Output of a DFT surrogate for known or invented materials.

Calculations on Cs7Mo3O13 (space group P21/m) with ML-HSE06 hybrid DFT yield an estimated energy band gap of 2.4 eV.
Calculations on Sr2MgCdAs2Se (space group P2/m) with ML-G0W0 with spin-orbit coupling yield an estimated energy band gap of 2.0 eV.
With an ML model of an optimally tuned hybrid with spin-orbit coupling, we obtain for Ag₂Ga₂TeS₃ (space group C2, no. 5) an estimated energy band gap of 2.2 eV.
With ML-HSE06 hybrid DFT, we obtain for Zn2TeO5 (space group Pna21) an estimated energy band gap of 3.0 eV.